# Machine-learning estimates (not calculations)

Calculations on KNO$_3$ [P2$_1$/m] with ML-r2SCAN+rVV10 yield a predicted band gap of 3.65 eV. With ML-r2SCAN, we obtain for NaGd$_2$F$_7$ [Cmmm] a predicted band gap of 6.27 eV. With ML-r2SCAN, we obtain for Al$_4$NiSn [P4/mcc] a predicted band gap of 0.00 eV. Calculations on Cu$_2$ScF$_8$ [C2/m] with ML-r2SCAN yield a predicted band gap of 0.00 eV. With ML-r2SCAN, we obtain for Y$_4$Be$_4$Pt$_3$Si [P$\bar{6}$m2] a predicted band gap of 0.00 eV. With ML-r2SCAN+rVV10, we obtain for TlGeN [P-3m1] a predicted band gap of 0.00 eV. Calculations on C$_{22}$H$_{22}$Se$_4$ [P$\bar{1}$] with ML-r2SCAN+rVV10 yield a predicted band gap of 2.06 eV. Calculations on ordered Ca$_5$Si$_{3.5}$Ge$_{0.5}$ [Pnma] with ML-r2SCAN yield a predicted band gap of 0.00 eV.